Machine-learning estimates, not calculations

Within surrogate r2SCAN+rVV10, RuAl(110) on a TiO2(110) (brookite structure) substrate (remark: this method failed a lab check: a work of adhesion's change between two substrates) is found to have an ideal work of separation of 1.3 J m-2.

the CuAu3(100)/NdHg(111) interface was studied in surrogate r2SCAN+rVV10, where its ideal work of separation equals 2.5 J m-2.

the Fe4N(111)/SrTiO3(100) interface was studied in surrogate r2SCAN+rVV10 (remark: this method failed a lab check: work of separation), where its ideal work of separation equals 2 J m-2.

Within surrogate r2SCAN+rVV10, the Pt2Si(112)/NiSi(001) interface is found to have an ideal work of separation of 2.9 J m-2.

Within surrogate r2SCAN+rVV10, the Ti2N(110)/HoAuSn(110) interface (remark: this method failed a lab check: work of separation) is found to have an ideal work of separation of 3.1 J m-2.

the LaGa2(0001)/Cs2SnCl6(111) interface was studied in surrogate r2SCAN+rVV10 (remark: this method failed a lab check: work of separation), where its ideal work of separation equals 2.6 J m-2.

Within surrogate r2SCAN+rVV10, Pb(001) on Ta-ended Ta2N(0001) (ε-Fe2N structure) (remark: this method has passed no lab check, and failed one on pairs that react) is found to have an ideal work of separation of 2.6 J m-2.

Within surrogate r2SCAN+rVV10, P3112 V6C5(0001) on Pm-3m ThRh3(111) is found to have an ideal work of separation of 4.8 J m-2.

P3121 BaZnO2(10-10) on R-3m Ba2NF(0001) was studied in surrogate r2SCAN+rVV10, where its ideal work of separation equals 0.9 J m-2.

the Sc5Ge3(0001)/Be(0001) interface was studied in surrogate r2SCAN+rVV10, where its ideal work of separation equals 2.2 J m-2.

the Cs2HgO2(001)/Te(10-10) interface was studied in surrogate r2SCAN+rVV10, where its ideal work of separation equals 0.3 J m-2.

the Au(111)/AlSb(110) interface was studied in surrogate r2SCAN+rVV10 (remark: this method failed a lab check: work of separation), where its ideal work of separation equals 1.5 J m-2.

I4/mmm NbPd3(001) on P4/mmm MnIr(112) was studied in surrogate r2SCAN+rVV10, where its ideal work of separation equals 4.4 J m-2.

Within surrogate r2SCAN+rVV10, the rhombohedral Ga2O3(10-11)/Sr2Ge(100) interface is found to have an ideal work of separation of 2.2 J m-2.

the Pt(110)/NbIr3(110) interface was studied in surrogate r2SCAN+rVV10, where its ideal work of separation equals 6.7 J m-2.

the TaN(10-11) (P-6m2)/Ni3S2(01-12) interface was studied in surrogate r2SCAN+rVV10, where its ideal work of separation equals 3.8 J m-2.